Estimates, from a fitted model

# ML-estimated isotropic shear modulus [gigapascals]; ML-estimated enthalpy of formation [eV/atom]; ML-estimated bulk modulus [GPa]
LaInNi4, 44.5, -0.38, 120
Na0.04K0.96Cl, 9.3, -2.26, 18
AgIn0.85Yb0.15S2O8, 24.6, -1.56, 52
Ge0.56Si0.44O2, 35.5, -2.48, 46
IrLi2Ba3O6, 37.9, -2.31, 80
Eu0.92Sb4.61Ni4Sn7.39, 42.2, -0.33, 80
Ru0.99Ir0.01O2, 103, -1.07, 280
Ni2ZrZnSb2, 49.3, -0.60, 100
Zr0.98S0.02, 38.0, -0.14, 90
Eu2Ge2O7, 51, -2.72, 120
GaCo5Sb3, 64, -0.19, 140
N2Cu14P, 43.3, 0.10, 130
YbSi2, 50.0, -0.55, 80
ZnCuAs2O7, 35.7, -1.42, 69
AgH0.04F0.96, 11.8, -1.07, 65
LuGe2Ru2, 56, -0.64, 140
CdNaF3, 22.9, -2.62, 57
Cr2SiO5, 96, -2.64, 160
MgSeO4, 45.6, -1.67, 62
VSi [Fm-3m], 110, -0.51, 170
GeSiHg2As4, 31.8, -0.05, 76
Al0.72Si0.08Co6.32W0.88, 100, -0.10, 210
Zr2Pd2AlSb [I-42d], 57, -0.89, 120
Al0.2Ga0.6Co6.32Mo0.88 [Pm-3m], 88, -0.07, 200